Estimated by a model fitted to DFT

Task: estimate the ML-r²SCAN+rVV10 result for NbIr$_3$(100) grown on InF$_3$(10-14) (remark: this method failed a lab check: work of separation).
Answer: work of separation 2.76 J/m²

Q: What does ML-r²SCAN+rVV10 give for Fd-3m ScNi2(111) on P6/mmm ScB2(0001)?
A: The work of separation is 5.38 J/m².

Q: What does ML-r²SCAN+rVV10 give for V(110) grown on Sb$_2$TeSe$_2$(0001) (remark: this method failed a lab check: work of separation)?
A: The work of separation is 2.28 J/m².

Q: What does ML-r²SCAN+rVV10 give for Pm-3m Ca3SnO(100) on P-3m1 Nd2O2S(0001)?
A: The work of separation is 0.77 J/m².

Task: estimate the ML-r²SCAN+rVV10 result for NiSb(10-11) grown on LaAsTe(001) (remark: this method failed a lab check: work of separation).
Answer: work of separation 1.4 J/m²

Q: What does ML-r²SCAN+rVV10 give for Zr$_3$Te(100) grown on TiAl(101)?
A: The work of separation is 2.86 J/m².

Task: estimate the ML-r²SCAN+rVV10 result for VRh$_3$(100) grown on NbGa$_3$(101).
Answer: work of separation 4.23 J/m²

Q: What does ML-r²SCAN+rVV10 give for R-3m GaGeTe(0001) on P4/nmm SrHCl(001)?
A: The work of separation is 0.16 J/m².

Q: What does ML-r²SCAN+rVV10 give for PtGe$_2$(110) grown on RbTbS$_2$(10-14) (remark: this method failed a lab check: work of separation)?
A: The work of separation is 0.67 J/m².

Task: estimate the ML-r²SCAN+rVV10 result for NbC(100) grown on Pt$_5$Se$_4$(001).
Answer: work of separation 1.35 J/m²

Task: estimate the ML-r²SCAN+rVV10 result for Pm-3m TbHg(110) on Fd-3m C(100) (remark: this method failed a lab check: work of separation).
Answer: work of separation 3.26 J/m²

Q: What does ML-r²SCAN+rVV10 give for Sc$_2$C(0001) grown on TaN(11-20) (P-62m)?
A: The work of separation is 4.2 J/m².

Q: What does ML-r²SCAN+rVV10 give for CrSBr(001) grown on LaOS(111)?
A: The work of separation is 0.34 J/m².

Q: What does ML-r²SCAN+rVV10 give for Ca(100) grown on ZnSe(100) (remark: this method failed a lab check: work of separation)?
A: The work of separation is 2.52 J/m².

Q: What does ML-r²SCAN+rVV10 give for AlO$_2$H(100) grown on KInTe$_2$(110)?
A: The work of separation is 0.36 J/m².

Q: What does ML-r²SCAN+rVV10 give for Zr$_3$AlN(001) grown on Sr$_2$Nb$_5$O$_9$(001)?
A: The work of separation is 2.19 J/m².

Task: estimate the ML-r²SCAN+rVV10 result for Ag$_2$GeO$_3$(011) grown on RbSmSe$_2$(10-14).
Answer: work of separation 1.16 J/m²

Q: What does ML-r²SCAN+rVV10 give for ThN(100) grown on AlAs(110) (remark: this method failed a lab check: work of separation)?
A: The work of separation is 1.31 J/m².

Task: estimate the ML-r²SCAN+rVV10 result for LaMg$_2$(100) grown on Ni$_3$Se$_2$(10-11).
Answer: work of separation 2.46 J/m²

Q: What does ML-r²SCAN+rVV10 give for V$_3$Sb(100) grown on bcc W(100)?
A: The work of separation is 5.46 J/m².

Task: estimate the ML-r²SCAN+rVV10 result for LaRh$_2$(100) grown on K$_2$MgH$_4$(001) (remark: this method failed a lab check: work of separation).
Answer: work of separation 0.86 J/m²

Q: What does ML-r²SCAN+rVV10 give for the interface between Ta(110) and W$_2$B(101) (remark: this method has passed no lab check, and failed one on pairs that react)?
A: The work of separation is 5.8 J/m².

Task: estimate the ML-r²SCAN+rVV10 result for NbAs(001) grown on CaWO$_4$(001) (remark: this method failed a lab check: work of separation).
Answer: work of separation 2.08 J/m²

Task: estimate the ML-r²SCAN+rVV10 result for WC(10-10) grown on Th$_3$N$_4$(01-15) (remark: this method failed a lab check: work of separation).
Answer: work of separation 2.13 J/m²